Machine-learning estimates, not calculations

We ran ML-r²SCAN+rVV10 on Fddd TiSi2(001) on Im-3m Nb(110) and found that its W_sep is 4.4 J m-2.
We ran ML-r²SCAN+rVV10 on cubic NdPt2(100) covered by rhombohedral LaCuO3(01-12) and found that its W_sep is 5.59 J m-2.
When orthorhombic KAuO2(001) covered by cubic Pd(111) is calculated with ML-r²SCAN+rVV10 (remark: this method failed a lab check: work of separation), the W_sep is 0.46 J m-2.
When orthorhombic Y3Ge4(001) covered by cubic Co2FeAl(111) is calculated with ML-r²SCAN+rVV10, the W_sep is 3.33 J m-2.